a TiN(001)/YSi(010) stack was studied in ML-r2SCAN+rVV10 (remark: this method failed a lab check), where its work of interfacial separation per unit area equals 1.35 J/m2.

Within ML-r2SCAN+rVV10 with HSE06 band edges, a film of hexagonal YSi₂(10-10) on tetragonal BaAl₂Te₄(100) (remark: this method failed a lab check) is found to have an n-type Schottky barrier height of 0.54 eV.

Within ML-r2SCAN meta-GGA, a neutral missing Nb atom in InPt₆Nb (P4/mmm) (Nb-rich) is found to have a defect formation enthalpy ΔHf of 2.72 eV.

Within ML-r2SCAN meta-GGA, CaCu9Ga4 (I4/mcm) is found to have a bare plasma frequency ωpl of 4.56 eV.

In in Ta at 650 K was studied in ML-r2SCAN meta-GGA, where its ΔG_seg (bulk → GB) equals -0.35 eV.

hexagonal Zr(0001) on top of cubic PbF₂(110) was studied in ML-r2SCAN+rVV10 (remark: this method failed a lab check), where its interface separation energy equals 2.69 J/m2.

Within ML-r2SCAN and HSE06, MnIn2Ga4Pb3S13 (Cmcm) is found to have a static relative permittivity of 20.1.

Within ML-r2SCAN meta-GGA, V₄Li₃Sr₆NaO₁₈ (P1) (remark: without LO-TO splitting) is found to have a highest Γ-point phonon frequency of 893 cm^-1.

A missing W atom in ZrW₇Se₁₆ (P-6m2) was studied in ML-HSE06 hybrid DFT (remark: further charges may be stable), where its acceptor ionization energy (-1/0) equals 0.50 eV.

Within ML-r2SCAN meta-GGA, In₆Zr₃Ca₂Sr₃N₁₆ (P-1) is found to have an enthalpy of formation of -0.73 eV/atom.

Within an ML model of a learned potential, a-SrO-SiO₂-Y₂O₃ (39.1 mol% SiO₂ and 18.3 mol% Y₂O₃, balance SrO) is found to have a mass per unit volume of 4.12 g cm⁻³.

orthorhombic CaH₂(011) grown on tetragonal Si₃Ge(110) [diamond structure (100)], fit 2 was studied in ML-r2SCAN+rVV10 with HSE06 band edges, where its valence-band offset (CaH₂ minus Si₃Ge) equals -2.27 eV.

Al on the Ge site in Al₂ZnGeAs₄ (I-42m) was studied in ML-r2SCAN with HSE06 band edges (remark: further charges may be stable), where its acceptor ionization energy (-1/0) equals 0.04 eV.

The (33-1) surface of Ra2Sr4GdIn2O9F3 (Cc) was studied in ML-r2SCAN meta-GGA, where its valence band maximum below the vacuum level equals 4.00 eV.

The (110) facet of Zr₅O₂N₅ (C2/m) was studied in ML-r2SCAN meta-GGA, where its γ_surf equals 1.59 J/m2.

A F dopant on a Te site in Sc₂TeS₂ (Immm) was studied in ML-r2SCAN+rVV10 with HSE06 band edges (remark: further charges may be stable), where its (0/+1) charge transition level above the VBM equals 1.69 eV.